Zr2TeSe6(1 0 -1) (space group C2)
functional: ML-r2SCAN+rVV10
ionization energy: 5.62 eV

Sr3LaZrTa7Ir2Os6 (space group I4/mmm)
functional: ML-r²SCAN
energy of formation: -0.42 eV/atom

C in Mo at 400 K
functional: ML-r²SCAN
free energy of segregation to grain boundaries: -2.27 eV

Li3NbS4 (space group P-43m), lithium self-interstitial (Li_{i})
functional: ML-r2SCAN+rVV10 with HSE06 band edges
remark: further charges may be stable
transition level above valence band (+1/0): 3.01 eV

Bi2CrTe5 (space group Pm)
functional: ML-r2SCAN+rVV10
predicted band gap: 0.00 eV

CaZnPH (space group P3m1)
functional: ML-HSE
predicted band gap: 2.14 eV

KGdCu2F8 (space group Cm)
functional: ML-r²SCAN
energy of formation: -2.90 eV/atom

Al5O6(GaO3) (space group Cmc21), evaluated at temperature T = 300 K
functional: ML-r²SCAN
isotopically pure lattice thermal conductivity: 9.5 W/(m K)

CdTcO4Br (space group C2/m)
functional: ML-r²SCAN
remark: without LO-TO splitting
top optical phonon: 979 cm-1

Nb (space group Im-3m), dilute Cu solute
functional: ML-r²SCAN
heat of solution from its element: 0.46 eV

Ca3MnNpTe6 (space group R-3c)
functional: ML-r2SCAN+rVV10
mean electron mass: 4.3 m_e

Cu2CdSiTeS3 (space group Cmc21)
functional: ML-r2SCAN+rVV10
hole mass: 0.90 m_e

β-Ga2O3(100) with a Ti2AlN overlayer
functional: ML-r²SCAN
interface energy: -3.55 J/m²

Hg4Ta2O9 (space group Pbcn)
functional: ML-r²SCAN
shear modulus: 26.9 GPa

La(111) on SrHfO3(001) (orthorhombic perovskite structure)
functional: ML-r2SCAN+rVV10
remark: this method failed a lab check
work of separation: 1.54 J/m²

Pmmn Cu3Al(100) on I-4 ZnGa2S4(100)
functional: ML-r2SCAN+rVV10
remark: this method failed a lab check
work of separation: 0.93 J/m²

RbY2Al7C7 (space group P-6m2)
functional: ML-r²SCAN
predicted band gap: 0.33 eV

Co3In2O8 (space group F-43m)
functional: ML-r²SCAN
plasma frequency: 0.85 eV

Sr2MgP2 (space group Cmc21)
functional: ML-r2SCAN+rVV10
predicted band gap: 1.65 eV

a-Sn0.36Al0.23In0.22Si0.19O1.775
functional: ML-r²SCAN
remark: a learned potential made the glass
static dielectric constant: 11.3

iron (space group Im-3m), dilute Al dopant
functional: ML-r²SCAN
heat of solution from its element: -0.73 eV

Be2RuBr6(1 0 -1) (space group C2/m)
functional: ML-r2SCAN+rVV10
ionization energy: 5.71 eV

Ba2SrO3 (space group Immm), Dy on Sr's site
functional: ML-r2SCAN with HSE06 band edges
remark: further charges may be stable; 4f levels left out
transition level above valence band (+1/0): 3.53 eV

a-Ge23S10Se67
functional: an ML model of a learned potential
density: 3.72 g/cm³